Surrogate-model predictions

diamond cubic elemental silicon, interstitial Li atom adjacent to a substitutional Bi atom by ML-estimated DFT-HSE06 -> complex binding energy for Bi_Si⁺ + Liᵢ⁺ -> (Bi_Si–Liᵢ)²⁺ (energy released on pairing) -0.36 eV
hafnium dioxide in P2₁/c, C–vacancy pair moving on the Hf sublattice, monoclinic, q = -4 by ML-estimated DFT-HSE06 -> migration barrier 3.84 eV
zinc-blende indium monophosphide, Ge at the In position adjacent to Cu at the In position by ML-estimated DFT-HSE06 (remark: shallow levels aren't counted) -> (0/-) charge transition level below the CBM 1.06 eV
β-trisilicon tetranitride, P at the N position adjacent to O at the N position by ML-estimated DFT-HSE06 (remark: shallow levels aren't counted) -> (-/3-) charge transition level below the CBM 0.72 eV
diamond (carbon), interstitial vanadium atom adjacent to an interstitial Be atom by ML-estimated DFT-HSE06 -> complex binding energy for Beᵢ⁰ + vanadiumᵢ⁺ -> (Beᵢ–vanadiumᵢ)⁺ (energy released on pairing) 2.06 eV
zinc monoxide in P6₃mc, Nb diffusing interstitially, wurtzite, q = +4 by surrogate DFT-r2SCAN -> migration barrier 1.41 eV
2H-WS2 in P63/mmc, Hf on W's site next to Nb on W's site by ML-predicted DFT-HSE06 -> complex binding energy for Hf_W⁰ + Nb_W⁻ -> (Hf_W–Nb_W)⁻ (energy released on pairing) -0.05 eV
cobalt metal in P6₃/mmc, Br–vacancy pair moving on the Co sublattice, hcp by ML-predicted DFT-r2SCAN -> migration barrier 0.88 eV
α-quartz GeO2 in P3121, Cl on O's site next to a vacancy of Ge by surrogate DFT-HSE06 (remark: shallow levels aren't counted) -> (+/0) charge transition level above the VBM 2.19 eV
wurtzite GaN in P63mc, As on N's site next to Hf on Ga's site by estimated DFT-HSE06 -> complex binding energy for Fermi energy at the conduction band edge (energy released on pairing) -0.17 eV
rutile titanium(IV) oxide, interstitial Co atom adjacent to Si at the Ti position by ML-estimated DFT-HSE06 (remark: shallow levels aren't counted) -> (4+/3+) charge transition level above the VBM 0.27 eV
zinc-blende gallium monoarsenide in F4̄3m, Hf at the Ga position adjacent to Cu at the Ga position by ML-DFT-HSE06 (remark: shallow levels aren't counted) -> (0/-) charge transition level above the VBM 0.23 eV